Q: What does ML-r²SCAN give for a SrNi₂Se₄(001) slab (P2/m)?
A: The work function is 2.4 eV.